Estimates, from a fitted model

Columns: ML-estimated C_44 [GPa]; ML-estimated bulk modulus [GPa]; ML-estimated Debye temperature θ_D [kelvin]
Fe0.93Pd0.07, 110, 156, 418
Sr2HfO4, 68, 129, 439
Mg0.99Co0.01O2H2, 22, 41.1, 580
KBaF3, 15, 40.1, 281
Ti(WO4)2, 29, 79, 336
PbMg0.18Nb0.82O3, 55, 96, 321
LuMn4Pt8, 100, 197, 282
Ca0.0074Zn0.7326Fe0.18Mg0.08Al1.99O4, 140, 212, 756
Tb0.25Lu0.75, 27, 45.4, 174
Co0.4Ni0.6, 110, 188, 461
YSrO3, 54, 113, 427
Cs2Ni2BiSCl7, 9, 20.7, 166
Pr2Mn, 12, 33.8, 161
RhZrAu, 71, 171, 264
RbNaSO4, 18, 35.1, 343
Sc0.1Zr0.9C0.94, 150, 216, 699
Ag3Pt (space group Fm-3m, no. 225), 60, 144, 239
CoGeF6 (space group R-3, no. 148), 46, 28.2, 386
ZrSn3, 45, 81, 262
Fe0.03Ni0.97, 130, 191, 467
Nb0.67Ni0.33, 73, 203, 357
Mg0.92Fe0.08O, 140, 165, 869
TiTmHg11, 20, 61, 123
Dy2Zr2O7, 90, 169, 517
NaAl0.95Fe0.05SiO4, 34, 71, 527
BaClBr, 14, 31.6, 197
Tc0.97Au0.03, 110, 290, 436
PtF2, 26, 106, 224
Cu0.95Pd0.05, 72, 145, 338
Bi0.24W0.76, 48, 181, 227
ErV2, 20, 89, 206
Fe2.88Se0.12Al, 110, 137, 426